Estimated by a model fitted to DFT

Ni(001) in contact with C54-structured TiSi2(001) was studied in ML-r²SCAN+rVV10 (remark: this method has passed no lab check, and failed one on pairs that react), where its separation work equals 5.1 J m-2.
Li2Se(110) with a tetragonal HfO2(100) overlayer was studied in ML-r²SCAN+rVV10, where its ideal work of separation (W_sep) equals 0.97 J m-2.
SrZn2As2(0001) with a HfSi2(021) overlayer was studied in ML-r²SCAN+rVV10 (remark: this method failed a lab check: work of separation), where its ideal work of separation (W_sep) equals 1.06 J m-2.
Co(0001) on VSi2(11−21) (C40 structure) was studied in ML-r²SCAN+rVV10 (remark: this method has passed no lab check, and failed one on pairs that react), where its separation work equals 4.57 J m-2.
Within ML-r²SCAN+rVV10, Ta(100) with a Mo5Si3(100) overlayer is found to have an ideal work of separation (W_sep) of 4.82 J m-2.
BaS3(001) with a LaS(100) overlayer was studied in ML-r²SCAN+rVV10 (remark: this method failed a lab check: work of separation), where its ideal work of separation (W_sep) equals 1.83 J m-2.
NdSF(001) with a SnSe(010) [Cmcm] overlayer was studied in ML-r²SCAN+rVV10, where its ideal work of separation (W_sep) equals 0.36 J m-2.
Within ML-r²SCAN+rVV10, NaMgF3(010) with a Nb2AlC(0001) overlayer (remark: this method failed a lab check: work of separation) is found to have an ideal work of separation (W_sep) of 0.97 J m-2.
Within ML-r²SCAN+rVV10, Nb(110) in contact with NbSi2(11−21) (remark: this method has passed no lab check, and failed one on pairs that react) is found to have a separation work of 4.19 J m-2.
cubic CdSe(100) with a ZrIr3(100) overlayer was studied in ML-r²SCAN+rVV10 (remark: this method failed a lab check: work of separation), where its ideal work of separation (W_sep) equals 2.6 J m-2.
Within ML-r²SCAN+rVV10, P-3m1 Ta2C(0001) on Fm-3m Ag(100) is found to have an ideal work of separation (W_sep) of 3.3 J m-2.
Ni3P(110) with a ScSi(111) overlayer was studied in ML-r²SCAN+rVV10, where its ideal work of separation (W_sep) equals 2.71 J m-2.
Al3Sc(111) in contact with ScB2(10−11) was studied in ML-r²SCAN+rVV10 (remark: this method has passed no lab check, and failed one on pairs that react), where its separation work equals 2.51 J m-2.
TaSi2(10-10) with a LaSn3(100) overlayer was studied in ML-r²SCAN+rVV10, where its ideal work of separation (W_sep) equals 2.21 J m-2.
CuGaO2(01-12) with a Ta(100) overlayer was studied in ML-r²SCAN+rVV10 (remark: this method failed a lab check: work of separation), where its ideal work of separation (W_sep) equals 2.43 J m-2.
Within ML-r²SCAN+rVV10, Zr2Ni(110) with a fcc Co(100) overlayer is found to have an ideal work of separation (W_sep) of 4.31 J m-2.
Within ML-r²SCAN+rVV10, Fm-3m TiN(100) on C2/m CoGe(110) is found to have an ideal work of separation (W_sep) of 2.37 J m-2.
TiAl3(112) with an Y2C(10-14) overlayer was studied in ML-r²SCAN+rVV10, where its ideal work of separation (W_sep) equals 2.16 J m-2.
Within ML-r²SCAN+rVV10, Hf(0001) with a PdAs2(111) overlayer is found to have an ideal work of separation (W_sep) of 3.87 J m-2.
Within ML-r²SCAN+rVV10, Hf3AlN(001) with a MnPt(101) overlayer is found to have an ideal work of separation (W_sep) of 3.52 J m-2.
Within ML-r²SCAN+rVV10, Sb(0001) in contact with CdF2(110) (remark: this method failed a lab check: a work of adhesion's change between two substrates) is found to have a separation work of 0.54 J m-2.
Fd-3m Ge(100) on F-43m BP(100) was studied in ML-r²SCAN+rVV10, where its ideal work of separation (W_sep) equals 2.15 J m-2.
Within ML-r²SCAN+rVV10, Pnma MoGe2(101) on P42/n Zr3Si(100) is found to have an ideal work of separation (W_sep) of 3.69 J m-2.
P4/mbm Nb3Si2(110) on Fm-3m Al(100) was studied in ML-r²SCAN+rVV10, where its ideal work of separation (W_sep) equals 3.28 J m-2.
Within ML-r²SCAN+rVV10, YCo5(0001) with a RuAl(100) overlayer is found to have an ideal work of separation (W_sep) of 4.49 J m-2.
Pm-3n Mo3Ge(111) on P213 PtAl(111) was studied in ML-r²SCAN+rVV10, where its ideal work of separation (W_sep) equals 4.35 J m-2.
Within ML-r²SCAN+rVV10, hexagonal La(0001) with a HoTl(100) overlayer is found to have an ideal work of separation (W_sep) of 2.2 J m-2.
Within ML-r²SCAN+rVV10, Pd7Se4(010) with a HfMo2(100) overlayer is found to have an ideal work of separation (W_sep) of 4.44 J m-2.
Within ML-r²SCAN+rVV10, Ge(100) with a NbIr(110) overlayer (remark: this method failed a lab check: work of separation) is found to have an ideal work of separation (W_sep) of 4.19 J m-2.
Within ML-r²SCAN+rVV10, Y6WO12(01-12) with a Nb2C(100) overlayer (remark: this method failed a lab check: work of separation) is found to have an ideal work of separation (W_sep) of 2.68 J m-2.
Mo(100) with a Ru5Si3(100) overlayer was studied in ML-r²SCAN+rVV10, where its ideal work of separation (W_sep) equals 5.48 J m-2.
Ag2BaSnS4(100) with a RbHoS2(0001) overlayer was studied in ML-r²SCAN+rVV10, where its ideal work of separation (W_sep) equals 0.26 J m-2.